ML estimates for known or invented materials (not calculations):

When (NO)(SO<sub>3</sub>Br) (P2<sub>1</sub>/c, No. 14) is calculated with ML-r2SCAN+rVV10, the valence-band density-of-states effective mass is 8.6 mₑ. When RbCs<sub>2</sub>ScF<sub>6</sub> (P2<sub>1</sub>/c, No. 14) is calculated with ML-r2SCAN meta-GGA, the valence-band density-of-states effective mass is 28.3 mₑ. We ran ML-r2SCAN+rVV10 on Al22H14N8O14 (P-1) and found that its valence-band density-of-states effective mass is 5.7 mₑ. We ran ML-r2SCAN meta-GGA on BaGa2Sb2O7 (R32) and found that its valence-band density-of-states effective mass is 4.2 mₑ.